Estimated by a model fitted to DFT

1. diamond cubic Si (space group Fd-3m), Br on Si's site next to Ge on Si's site: surrogate HSE06 binding energy (positive if they attract) (Br_Si(+3) + Ge_Si(0) → Br_Si–Ge_Si(+3)) 0.09 eV
2. monoclinic ZrO2, Zr monovacancy in the first coordination shell of C substituting for Zr: ML-HSE06 charge-neutral pair binding energy 1.09 eV
3. 4H-CSi (space group P6₃mc), complex formed by Ca on the Si site and vanadium on the Si site: estimated HSE06 binding energy for (Ca_Si-vanadium_Si)⁰ formed from Ca_Si¹⁻ + vanadium_Si¹⁺ (positive = bound) 1.07 eV
4. o-HfO2 (space group Pca21), nearest-neighbour configuration of Zr substituting for Hf and Ag occupying one Hf site: ML-predicted HSE06 binding energy (positive if they attract) (Ag_Hf(+1) + Zr_Hf(0) → Ag_Hf–Zr_Hf(+1)) 0.03 eV
5. α-Al2O3, nearest-neighbor pair of an extra, interstitial Cu atom and interstitial Cu: ML-estimated HSE06 energy lowering upon pairing, Cu_i(+1) + Cu_i(+2) → Cu_i–Cu_i(+3) -0.32 eV
6. alpha-quartz SiO2 (space group P3221), nearest-neighbor pair of an extra, interstitial fluorine atom and niobium on the silicon site: surrogate HSE06 reaction energy gain for Nb_Si(+1) + F_i(0) → Nb_Si–F_i(+1) 0.61 eV
7. monoclinic Ga2O3, single La atom replacing Ga and the Zr-on-Ga substitution side by side: ML-HSE06 defect-pair binding energy for La_Ga(+1) + Zr_Ga(+1) → La_Ga–Zr_Ga(+2) -0.12 eV
8. 2H-molybdenum disulfide, complex of a vanadium interstitial defect and a K interstitial defect: ML-predicted hybrid DFT (HSE06) binding energy (positive if they attract) (K_i(+1) + vanadium_i(+1) → K_i–vanadium_i(+2)) -0.23 eV
9. bixbyite In2O3, Mo on In's site next to Mo on In's site: estimated HSE06 binding energy when E_F lies at mid-gap -1.74 eV
10. HfZrO4 (space group Pc), Ti_Zr-Y_Hf pair, an ordered alloy: estimated HSE06 association energy for Ti_Zr(0) + Y_Hf(-1) → Ti_Zr–Y_Hf(-1) 0.13 eV
11. alpha-quartz GeO2, Sr on Ge's site next to Ti on Ge's site: ML-HSE06 binding energy evaluated at the conduction band's bottom 0.23 eV
12. wurtzite GaN (space group P63mc), Te-on-N substitution and the Y_Ga substitutional defect on neighbouring sites: ML-estimated HSE06 binding energy (positive if they attract) (Te_N(+2) + Y_Ga(0) → Te_N–Y_Ga(+2)) 0.17 eV
13. diamond-cubic Ge (space group Fd-3m), first-neighbour pair formed by Br substituting for Ge and the Cl interstitial: surrogate HSE06 binding energy in the neutral charge state 1.54 eV
14. diamond (C), complex of substitutional Cl on the C sublattice and a H atom at an interstitial site: estimated HSE06 defect-pair binding energy for Cl_C(+1) + H_i(0) → Cl_C–H_i(+1) 3.45 eV
15. wurtzite AlN, C_i interstitial next to interstitial O: ML-predicted HSE06 binding energy with pair and constituents neutral 2.48 eV
16. periclase (MgO), scandium at a magnesium site paired with an extra, interstitial hydrogen atom: ML-estimated HSE06 fixed-charge binding energy (q = +2) -0.45 eV
17. h-BN (space group P63/mmc), substitutional O on the N site as a nearest neighbour of the Ta_B substitutional defect: ML-estimated HSE06 neutral binding energy 2.81 eV
18. InGaZnO4 (space group P2/m), nearest-neighbor pair of a V_O vacancy and Ba replacing an In atom, an ordered alloy: estimated HSE06 binding energy (positive if they attract) (Ba_In(-1) + v_O(+2) → Ba_In–v_O(+1)) 1.2 eV
19. In0.5Ga0.5As, with In and Ga in alternate (001) planes (the real alloy is mostly random), single Be atom replacing Ga in the first coordination shell of Cl substituting for As: estimated HSE06 neutral complex dissociation energy 1.43 eV
20. hafnon, HfSiO4, B in place of one Hf atom paired with Sb replacing a Si atom: ML-estimated HSE06 binding energy with the Fermi level at the valence band's top 0.35 eV
21. zinc-blende InP (space group F-43m), 1NN complex of the P_In substitutional defect with one Cl atom in place of a host P atom: ML-predicted HSE06 binding energy of the complex formed via Cl_P(0) + P_In(0) → Cl_P–P_In(0) 1.53 eV
22. bromellite (BeO), Ga on Be's site next to Zr on Be's site: estimated HSE06 binding energy (positive if they attract) (Fermi level at mid-gap) -1.37 eV
23. zinc-blende SiGe (space group F-43m), As on Si's site next to interstitial Co, an ordered alloy: ML-HSE06 binding energy (positive if they attract) (As_Si(+1) + Co_i(+1) → As_Si–Co_i(+2)) -0.4 eV
24. cubic BAs (space group F-43m), complex of F in place of one As atom and a Fe interstitial: ML-estimated HSE06 Fermi-level-dependent binding energy at mid-gap 1.89 eV